Values estimated by a neural network

With ML-r²SCAN, we obtain for a neutral hydrogen vacancy in monoclinic CuC₄ONH₇Cl (space group C2/m) (H-rich) an energy of formation of 1.67 eV.
Calculations on a neutral nitrogen vacancy in hexagonal Mn₃ZrN₃ (space group P6₃/mmc) (N-rich) with ML-r²SCAN yield an energy of formation of 1.53 eV.
Calculations on a neutral nitrogen vacancy in trigonal AlSiCN (space group P3m1) (N-rich) with ML-r²SCAN yield an energy of formation of 6.13 eV.
With ML-r²SCAN, we obtain for a neutral gallium vacancy in tetragonal Ba₂Ga₃As₂O₂ (space group I4/mmm) (Ga-rich) an energy of formation of 0.53 eV.